According to ML-r²SCAN+rVV10, the (001) surface of La6As5S (C2/m) has a surface energy of 1.30 J/m2.